Calculated results with some random noise added

| Formula | Symmetry | System | Method | Remark | Result |
|---|---|---|---|---|---|
| InGaZnO4 | P2/m | vacant In site adjacent to substitutional Al on the Ga site, modeled as an ordered alloy | approximate DFT-HSE06 | Al_Ga–v_In(-2) can rearrange into a lower defect; Al_Ga–v_In can rearrange into a lower defect | binding energy (positive if they attract) (Al_Ga(0) + v_In(-2) → Al_Ga–v_In(-2)) 0.13 eV |
| 4H-SiC | P63mc | substitutional Sc on the Si site adjacent to substitutional Cl on the C site | approximate DFT-HSE06 | - | binding energy (positive if they attract) (between neutral defects) 2.72 eV |
| beta-Si3N4 | - | H interstitial defect adjacent to substitutional Ti on the Si site | approximate DFT-HSE06 | some electrons of Ti_Si–H_i(-3) may be the host's own | binding energy (positive if they attract) (Ti_Si(-2) + H_i(-1) → Ti_Si–H_i(-3)) -0.04 eV |
| diamond-cubic Ge | - | F interstitial defect adjacent to substitutional Bi | approximate DFT-HSE06 | - | binding energy (positive if they attract) (Bi_Ge(+1) + F_i(-1) → Bi_Ge–F_i(0)) 0.68 eV |
| wurtzite GaN | P63mc | H interstitial defect adjacent to substitutional Mg on the Ga site | approximate DFT-HSE06 | - | binding energy (positive if they attract) (Fermi level at the conduction band's bottom) 0.22 eV |
| monoclinic ZrO2 | - | interstitial O adjacent to substitutional Si on the Zr site | approximate DFT-HSE06 | - | binding energy (positive if they attract) (between neutral defects) 0.52 eV |
| zinc blende GaAs | F-43m | substitutional Sn on the Ga site adjacent to a Ga antisite on the As site | approximate DFT-HSE06 | Ga_As–Sn_Ga(+1) can rearrange into a lower defect | binding energy (positive if they attract) (Ga_As(0) + Sn_Ga(+1) → Ga_As–Sn_Ga(+1)) 0.42 eV |
| HfO2 | Pca21 | Sc on Hf's site next to Si on Hf's site | approximate DFT-HSE06 | - | binding energy (positive if they attract) (Fermi level at mid-gap) 0.06 eV |